Surrogate-model predictions for materials that may not exist (not first-principles results).

Calculations on monolayer WS2 on RhTe2 with ML-r²SCAN+rVV10 yield an ideal work of separation (unrelaxed) of 0.3 J m-2.